Values estimated by a neural network for possibly hypothetical materials:

Fm-3m iridium (110) on P-3m1 SrMg2Sb2 (10-11), lattice match 2; ML-r²SCAN+rVV10 (remark: this method failed a lab check); work of separation (WoS): 2.6 J/m²
I4/mmm Ba3In2O6 (001) on P21/m zirconium trisulfide (001), lattice match 2; ML-r²SCAN+rVV10 (remark: this method failed a lab check); work of separation (WoS): 0.4 J/m²